Estimated by a model fitted to DFT

{"compound": "cubic diamond (carbon)", "system": "magnesium-gallium pair (Mg(C)–Ga(C))", "method": "ML-HSE06", "pairing energy (Ga(C)⁻ + Mg(C)⁺ → (Ga(C)–Mg(C))⁰, positive if bound) [eV]": 4.27}
{"compound": "4H-carborundum", "space_group": "P6₃mc, No. 186", "system": "chlorine-gold pair (Cl(C)–Au(Si))", "method": "ML-estimated HSE06", "pairing energy (Au(Si)²⁻ + Cl(C)²⁺ → (Au(Si)–Cl(C))⁰, positive if bound) [eV]": 4.02}
{"compound": "wurtzite aluminium nitride", "space_group": "P6₃mc, No. 186", "system": "chromium-iron pair (Crᵢ–Fe(Al))", "method": "ML-estimated HSE06", "pairing energy (Fe(Al)⁰ + Crᵢ⁺ → (Fe(Al)–Crᵢ)⁺, positive if bound) [eV]": 0.96}
{"compound": "diamond cubic elemental silicon", "system": "manganese-hydrogen pair (Mnᵢ–Hᵢ)", "method": "estimated HSE06", "pairing energy (E_F at the VBM, positive if bound) [eV]": 0.57}
{"compound": "θ-Al2O3", "space_group": "C2/m", "system": "Na on Al's site next to interstitial Cr", "method": "estimated HSE06", "pairing energy (Na(Al)²⁻ + Crᵢ⁺ → (Na(Al)–Crᵢ)⁻, positive if bound) [eV]": 1.57}
{"compound": "bixbyite yttrium sesquioxide", "system": "carbon-hafnium pair (Cᵢ–Hf(Y))", "method": "ML-HSE06", "pairing energy (Hf(Y)⁰ + Cᵢ²⁻ → (Hf(Y)–Cᵢ)²⁻, positive if bound) [eV]": 0.74}
{"compound": "rutile germanium(IV) oxide", "system": "indium-indium pair (In(Ge)–In(Ge))", "method": "ML-predicted HSE06", "pairing energy (E_F at midgap, positive if bound) [eV]": -0.47}
{"compound": "m-zirconium(IV) oxide", "system": "tungsten-lanthanum pair (W(Zr)–La(Zr))", "method": "surrogate HSE06", "pairing energy (La(Zr)⁰ + W(Zr)²⁺ → (La(Zr)–W(Zr))²⁺, positive if bound) [eV]": 0.37}
{"compound": "diamond-cubic Ge", "space_group": "Fd-3m", "system": "B on Ge's site next to interstitial Cl", "method": "ML-HSE06", "pairing energy (B(Ge)⁻ + Clᵢ⁺ → (B(Ge)–Clᵢ)⁰, positive if bound) [eV]": 0.67}
{"compound": "zinc-blende GaAs", "space_group": "F-43m", "system": "Fe on Ga's site next to Lu on Ga's site", "method": "ML-estimated HSE06", "pairing energy (Fe(Ga)⁰ + Lu(Ga)⁰ → (Fe(Ga)–Lu(Ga))⁰, positive if bound) [eV]": 0.09}
{"compound": "Cu₂O (red copper oxide)", "space_group": "Pn3̄m, No. 224", "system": "lithium-oxygen pair (Liᵢ–O(Cu))", "method": "ML-estimated HSE06", "pairing energy (O(Cu)⁻ + Liᵢ⁺ → (O(Cu)–Liᵢ)⁰, positive if bound) [eV]": 1.78}
{"compound": "zircon-type ZrSiO₄", "system": "titanium-cadmium pair (Ti(Zr)–Cd(Si))", "method": "ML-estimated HSE06", "pairing energy (E_F at midgap, positive if bound) [eV]": 0.52}
{"compound": "c-diindium trioxide", "system": "molybdenum-iodine pair (Mo(In)–I(O))", "method": "estimated HSE06", "pairing energy (I(O)⁺ + Mo(In)⁺ → (I(O)–Mo(In))²⁺, positive if bound) [eV]": -0.23}
{"compound": "HfO₂ (hafnium(IV) oxide)", "space_group": "Pca2₁, No. 29", "system": "nitrogen-indium pair (N(O)–In(Hf))", "method": "ML-estimated HSE06", "pairing energy (In(Hf)⁻ + N(O)⁰ → (In(Hf)–N(O))⁻, positive if bound) [eV]": 0.13}
{"compound": "molybdenite (moly disulfide)", "space_group": "P6₃/mmc, No. 194", "system": "sulfur-sodium pair (S(Mo)–Na(Mo))", "method": "ML-predicted HSE06", "pairing energy (Na(Mo)⁻ + S(Mo)⁰ + h⁺ → (Na(Mo)–S(Mo))⁰, positive if bound) [eV]": 1.4}
{"compound": "β-Ga2O3", "space_group": "C2/m", "system": "C on O's site next to a vacancy of Ga", "method": "surrogate HSE06", "pairing energy (C(O)⁰ + V(Ga)³⁻ → (C(O)–V(Ga))³⁻, positive if bound) [eV]": 0.29}
{"compound": "hexagonal lanthanum sesquioxide", "system": "chromium-boron pair (Crᵢ–B(La))", "method": "surrogate HSE06", "pairing energy (E_F at midgap, positive if bound) [eV]": 1.46}
{"compound": "MgO (magnesium monoxide)", "space_group": "Fm3̄m, No. 225", "system": "zinc-titanium pair (Zn(Mg)–Ti(Mg))", "method": "ML-estimated HSE06", "pairing energy (Ti(Mg)⁺ + Zn(Mg)⁰ → (Ti(Mg)–Zn(Mg))⁺, positive if bound) [eV]": 0.15}
{"compound": "beta-Si3N4", "space_group": "P63/m", "system": "Sc on Si's site next to Ti on Si's site", "method": "surrogate HSE06", "pairing energy (E_F at the CBM, positive if bound) [eV]": -0.95}
{"compound": "fluorite calcium difluoride", "system": "tungsten-arsenic pair (W(Ca)–As(Ca))", "method": "ML-HSE06", "pairing energy (neutral pair from neutral constituents, positive if bound) [eV]": 2.69}
{"compound": "α-quartz SiO2", "space_group": "P3221", "system": "N on O's site next to interstitial O", "method": "ML-predicted HSE06", "pairing energy (E_F at the VBM, positive if bound) [eV]": 1.85}
{"compound": "zinc-blende CdTe", "space_group": "F-43m", "system": "C on Te's site next to interstitial Fe", "method": "estimated HSE06", "pairing energy (C(Te)²⁻ + Feᵢ⁺ → (C(Te)–Feᵢ)⁻, positive if bound) [eV]": 1.03}
{"compound": "zinc-blende SiGe", "space_group": "F-43m", "system": "O on Si's site next to interstitial O, an ordered alloy", "method": "ML-estimated HSE06", "pairing energy (neutral pair from neutral constituents, positive if bound) [eV]": 1.08}
{"compound": "ZnTe", "space_group": "F-43m", "system": "Ag on Zn's site next to P on Te's site", "method": "ML-HSE06", "pairing energy (Ag(Zn)⁻ + P(Te)⁻ → (Ag(Zn)–P(Te))²⁻, positive if bound) [eV]": -0.29}
{"compound": "bixbyite scandium sesquioxide", "system": "nitrogen-boron pair (N(O)–B(Sc))", "method": "ML-estimated HSE06", "pairing energy (neutral pair from neutral constituents, positive if bound) [eV]": 0.75}
{"compound": "wurtzite gallium mononitride", "system": "zirconium-hafnium pair (Zr(Ga)–Hf(Ga))", "method": "surrogate HSE06", "pairing energy (Hf(Ga)⁺ + Zr(Ga)⁺ + e⁻ → (Hf(Ga)–Zr(Ga))⁺, positive if bound) [eV]": -0.19}
{"compound": "zinc-blende indium monophosphide", "system": "chlorine-selenium pair (Clᵢ–Se(P))", "method": "ML-HSE06", "pairing energy (Se(P)⁺ + Clᵢ⁺ → (Se(P)–Clᵢ)²⁺, positive if bound) [eV]": -0.28}
{"compound": "ordered Hf₀.₅Zr₀.₅O₂", "space_group": "Pc, No. 7", "system": "strontium-cadmium pair (Sr(Zr)–Cd(Hf)), alloy with ordered site occupancy", "method": "ML-predicted HSE06", "pairing energy (Cd(Hf)⁰ + Sr(Zr)²⁺ → (Cd(Hf)–Sr(Zr))²⁺, positive if bound) [eV]": 0.76}
{"compound": "CuAu-type In₀.₅Ga₀.₅As", "system": "manganese-iron pair (Mn(Ga)–Fe(In)), alloy with ordered site occupancy", "method": "ML-HSE06", "pairing energy (neutral pair from neutral constituents, positive if bound) [eV]": 0.17}
{"compound": "cubic boron monoarsenide", "system": "manganese-sulfur pair (Mnᵢ–S(As))", "method": "surrogate HSE06", "pairing energy (S(As)⁻ + Mnᵢ⁰ → (S(As)–Mnᵢ)⁻, positive if bound) [eV]": 0.96}
{"compound": "InGaZnO₄ (indium gallium zinc oxide)", "space_group": "P2/m, No. 10", "system": "magnesium-hafnium pair (Mg(Ga)–Hf(Zn)), alloy with ordered site occupancy", "method": "ML-predicted HSE06", "pairing energy (Hf(Zn)²⁺ + Mg(Ga)⁻ → (Hf(Zn)–Mg(Ga))⁺, positive if bound) [eV]": 0.77}
{"compound": "sinoite (disilicon dinitride oxide)", "system": "tin-arsenic pair (Sn(Si)–As(N))", "method": "estimated HSE06", "pairing energy (As(N)²⁺ + Sn(Si)⁰ + h⁺ → (As(N)–Sn(Si))³⁺, positive if bound) [eV]": 0.83}